| formula | symmetry | case | functional | remark | result |
|---|---|---|---|---|---|
| amorphous ZnO–B2O3–PbO–Bi2O3 (46.9 mol% ZnO, 17.9 mol% B2O3, 29.6 mol% PbO, 5.6 mol% Bi2O3) | - | - | ML-r²SCAN | a learned potential made the glass | static dielectric constant 14.5 |
| F-43m CdTe(110) on P-3m1 Ge2Sb2Te5(0001) | - | - | ML-r²SCAN+rVV10 with HSE06 band edges | - | valence offset (film less substrate) -0.64 eV |
| AlAu2N3 | #36 | - | ML-r²SCAN | - | mean electron mass 0.47 electron masses |
| SbFe2Co3 | P4/mmm | (110) surface | ML-r²SCAN | - | work function 4.61 eV |
| face-centered cubic Ru | - | isolated Ta solute atom | ML-r²SCAN | - | heat of solution from its element -1.06 eV |
| SnNi3O5 | #7 | - | ML-r²SCAN+U and HSE06 | - | electronic permittivity 4.44 |
| InFe2Sr | #59 | - | ML-r²SCAN | - | bulk modulus 46.3 GPa |
| TaI2F2 | #71 | - | ML-r²SCAN+rVV10 | - | mean lattice thermal conductivity with one isotope of each element at 300 K by the Boltzmann equation in r2SCAN 4.4 W/(m K) |
| CaF2(110) [Fm-3m]/Sb2S3(100) [Pnma] | - | - | ML-r²SCAN+rVV10 | this method failed a lab check | work of separation 0.28 J/m² |
| amorphous Sc2O3–Al2O3 (70 mol% Sc2O3, 30 mol% Al2O3) | - | - | ML-r²SCAN+rVV10 | a learned potential made the glass | density 3.65 g/cm³ |
| ZnNi6W | #29 | - | ML-r²SCAN | - | bulk modulus 231 GPa |
| PdZn in contact with GaN(000-1) | - | - | ML-r²SCAN | - | interface energy 1.68 J/m² |
| CdCa–a-ZrO2 interface | - | - | ML-r²SCAN | a learned potential made the glass; this method failed a lab check | effective work function 3.53 eV |
| FeCo4MoPt8Rh4 | P4/mmm | - | ML-r²SCAN | - | plasma frequency 4.39 eV |
| AlNiSe2 | #122 | - | ML-r²SCAN | - | energy of formation -0.63 eV per atom |
| Y2ScIr3 | R-3m | (01-18) surface | ML-r²SCAN | - | surface energy 1.77 J/m² |
| film of Os(0001) on ReB2(10−10) | - | - | ML-r²SCAN+rVV10 | this method failed a lab check | work of separation 5.36 J/m² |
| amorphous La42As35Y14Sc9 oxide | - | - | ML-HSE | a learned potential made the glass | predicted gap with tail states 5.03 eV |
| interface between a-Ta0.6Ti0.4O2.3 and Ge7Sn | - | - | ML-r²SCAN with hybrid band edges | a learned potential made the glass; this method failed a lab check | electron barrier 1.75 eV |
| amorphous Si18As22Te16S44 (at.%) | - | - | ML-r²SCAN+D3 | a learned potential made the glass | formation energy -0.30 eV/atom |
| Sn4Ga2Sr3 | #12 | - | ML-r²SCAN | - | plasma frequency 1.79 eV |
| NpGdNaS4 | #74 | - | ML-HSE | - | predicted band gap 2.57 eV |
| Mo3Al2CdO10 | #38 | - | ML-HSE | - | electronic permittivity 5.33 |
| amorphous In82W10Ga8 oxide | - | - | ML-r²SCAN+rVV10 | a learned potential made the glass | Young's modulus 100 GPa |